All results below come from a machine-learned surrogate that estimates what the named method would give; none is a calculation or measurement. Some random noise has been added.

Going by ML-estimated HSE06 hybrid DFT, the complex binding energy (neutral defects, isolated defects minus complex) for a bismuth atom occupying a cerium lattice site adjacent to an interstitial hydrogen atom in ceria (CeO2) (Fm-3m, no. 225) should be 1.5 eV.
The entry for the gold adatom paired with tellurium substituting for Se at nearest-neighbour distance in ML tungsten diselenide records the ML-estimated HSE06 hybrid DFT complex binding energy (sum of the two neutral formation energies minus that of the neutral pair) as 0.43 eV.
We consider a vacancy of O next to In on Sr's site in tetragonal SrTiO3 (I4/mcm), for which the ML-estimated HSE06 hybrid DFT Eb (positive if bound) for neutral defects is 1.05 eV.
The ML-estimated HSE06 hybrid DFT value of the binding energy (positive if they attract) (between neutral defects) for the P_O-Li_i associate in alpha-aluminum oxide is about 4.42 eV.
With ML-estimated HSE06 hybrid DFT, the binding energy (drop in energy from two distant neutral defects to one neutral pair) for an adsorbed titanium atom immediately neighbouring fluorine at a site normally held by Mo in ML molybdenum ditelluride is 3.4 eV.
The ML-estimated HSE06 hybrid DFT value of the pair binding energy (neutral defects, positive means attraction) for Si substituting for O paired with a S interstitial defect in theta-Al<sub>2</sub>O<sub>3</sub> is 2.77 eV.
As for a Ba–Ag defect pair (BaCu–AgCu) in Cu2O (red copper oxide) (#224), the binding energy of the complex for neutral defects (> 0 is attractive) with ML-estimated HSE06 hybrid DFT comes out at 0.6 eV.
In the case of a vacancy–barium defect pair (Va_Te–Ba_Cd) in zinc-blende CdTe (F-43m), the pairing energy for neutral pair from neutral constituents (positive means attraction) from ML-estimated HSE06 hybrid DFT is 0.7 eV.
The defect-pair binding energy (all species neutral, positive for attraction) obtained with ML-estimated HSE06 hybrid DFT for the first-neighbour pair formed by tellurium at a site normally held by S and the palladium adatom in ML molybdenum disulfide is 0.60 eV.
Result for a pair made of As-site S and As-site Te in zinc blende aluminium arsenide (F4̄3m), ML-estimated HSE06 hybrid DFT level, binding energy (positive if they attract) (between neutral defects): 0.60 eV.
For a sulfur-for-oxygen substitution adjacent to a bismuth-for-oxygen substitution in corundum (alumina), ML-estimated HSE06 hybrid DFT gives the binding energy (energy cost of separating the pair) for neutral pair from neutral constituents as -0.1 eV.
